{"formula": "Ca2Sn", "sg": "Pnma", "case": "Li on Ca's site", "xc": "ML-r2SCAN with HSE06 band edges", "remark": "further charges may be stable", "E(−/0) - E_VBM [eV]": 0.00}
{"formula": "Ca3Au deposited on a-SiO2", "xc": "ML-r2SCAN", "remark": "a learned potential made the glass", "unrelaxed W_sep [J/m^2]": 2.71}
{"formula": "monoclinic Nb4AlS4Cl6O3", "sg": "P21/c, no. 14", "case": "Nb interstitial (Nb_i)", "xc": "ML-r2SCAN with HSE06 band edges", "remark": "further charges may be stable", "E(0/+) - E_VBM [eV]": 1.20}
{"formula": "Fd-3m MgIn2S4(100) on P63cm GdInO3(10-10)", "xc": "ML-r2SCAN+rVV10 with HSE06 band edges", "remark": "4f levels left out", "valence band offset E_v(MgIn2S4) − E_v(GdInO3) [eV]": 0.66}
{"formula": "crystalline AgTa deposited on a-HfO2", "xc": "ML-r2SCAN", "remark": "a learned potential made the glass", "unrelaxed W_sep [J/m^2]": 2.26}
{"formula": "monoclinic Sc2GeS4 (100)", "sg": "C2/m, no. 12", "case": "from the bulk band edges", "xc": "ML-HSE06", "ionization potential (IP) [eV]": 5.31}
{"formula": "La2Fe2GaAl3", "sg": "Cmcm", "xc": "ML-r2SCAN", "incompressibility [GPa]": 70}
{"formula": "triclinic Cd2FeTeO6", "sg": "P1, no. 1", "case": "at 300 K", "xc": "ML-r2SCAN+U", "isotope-pure lattice thermal conductivity (LTC) [W/m·K]": 3.7}
{"formula": "tetragonal Co2N2F", "sg": "I4/mmm, no. 139", "xc": "ML-r2SCAN", "room-temperature resistivity [uOhm cm]": 33.4}
{"formula": "Al0.95Ta0.05O0.77N0.52 glass", "xc": "ML-HSE06", "remark": "a learned potential made the glass", "estimated band gap E_g including band-tail states [eV]": 3.80}
{"formula": "Zr2Pd on a CdTe(110) substrate", "xc": "ML-r2SCAN with HSE06 band edges", "remark": "this method failed a lab check", "n-type Schottky barrier [eV]": -0.09}
{"formula": "orthorhombic CsErCdS3", "sg": "Cmcm, no. 63", "case": "temperature: 300", "xc": "ML-r2SCAN", "mean κ_lat at room temperature with no phonon–isotope scattering (r2SCAN phonon BTE) [W/m·K]": 1.61}